Estimated by a model fitted to DFT

- Si2N2O (Cmc21), oxygen-on-silicon antisite defect next to a tellurium-on-nitrogen substitution: estimated DFT-HSE06 binding energy of the complex for (O_Si–Te_N)′′′′ from O_Si′′′ + Te_N′ (energy cost of separating the pair) 3.56 eV
- monoclinic ZrO2 (P21/c), niobium-on-zirconium substitution next to a zinc-on-zirconium substitution: ML-DFT-HSE06 binding energy of the complex for Fermi energy at mid-gap (energy cost of separating the pair) 0.63 eV
- monoclinic HfO2, boron-on-hafnium substitution next to a nitrogen interstitial defect: ML-predicted DFT-HSE06 binding energy of the complex for neutral defects (energy cost of separating the pair) 3.67 eV
- zinc-blende ZnSe, hafnium-on-zinc substitution next to a hydrogen interstitial defect: ML-predicted DFT-HSE06 binding energy of the complex for (Hf_Zn–H_i)^{•} from Hf_Zn^{••} + H_i′ (energy cost of separating the pair) 1.46 eV
- β-Si3N4 (P63/m), boron-on-silicon substitution next to a carbon-on-silicon substitution: surrogate DFT-HSE06 binding energy of the complex for (B_Si–C_Si)′ from B_Si′ + C_Si^{×} (energy cost of separating the pair) 0.07 eV
- 2H-AlN, hafnium-on-aluminum substitution next to a manganese-on-aluminum substitution: ML-DFT-HSE06 binding energy of the complex for (Hf_Al–Mn_Al)^{•} from Hf_Al^{•} + Mn_Al^{×} (energy cost of separating the pair) 0.21 eV
- 4H-SiC (P63mc), As on C's site next to a vacancy of Si: estimated DFT-HSE06 binding energy of the complex for Fermi energy at the conduction band edge (energy cost of separating the pair) 4.03 eV
- corundum (Al2O3), phosphorus-on-oxygen substitution next to an oxygen vacancy: ML-DFT-HSE06 binding energy of the complex for (P_O–V_O)^{•} from P_O^{×} + V_O^{•} (energy cost of separating the pair) 2.08 eV
- wurtzite ZnO, chlorine-on-oxygen substitution next to a nickel interstitial defect: ML-estimated DFT-HSE06 binding energy of the complex for (Cl_O–Ni_i)^{•} from Cl_O^{•} + Ni_i^{×} (energy cost of separating the pair) -0.01 eV
- low quartz (SiO2), magnesium-on-silicon substitution next to a niobium-on-silicon substitution: ML-estimated DFT-HSE06 binding energy of the complex for Fermi energy at mid-gap (energy cost of separating the pair) 2.48 eV
- zinc-blende SiGe, carbon-on-silicon substitution next to an indium-on-silicon substitution, an ordered alloy: estimated DFT-HSE06 binding energy of the complex for neutral defects (energy cost of separating the pair) 0.22 eV
- β-Ga2O3, lithium-on-gallium substitution next to a molybdenum-on-gallium substitution: surrogate DFT-HSE06 binding energy of the complex for (Li_Ga–Mo_Ga)′ from Li_Ga′′ + Mo_Ga^{•} (energy cost of separating the pair) 1.05 eV
- diamond cubic Si (Fd-3m), substitutional lutetium atom next to a beryllium interstitial defect: ML-estimated DFT-HSE06 binding energy of the complex for (Lu_Si–Be_i)^{•} from Lu_Si′ + Be_i^{••} (energy cost of separating the pair) 1.55 eV
- alpha-GaN, carbon-on-nitrogen substitution next to a fluorine interstitial defect: estimated DFT-HSE06 binding energy of the complex for Fermi energy at mid-gap (energy cost of separating the pair) 0.04 eV
- A-La2O3, aluminum-on-lanthanum substitution next to a chlorine-on-oxygen substitution: ML-DFT-HSE06 binding energy of the complex for neutral defects (energy cost of separating the pair) 1.07 eV
- bixbyite In2O3, beryllium-on-indium substitution next to a copper interstitial defect: ML-DFT-HSE06 binding energy of the complex for neutral defects (energy cost of separating the pair) 2.76 eV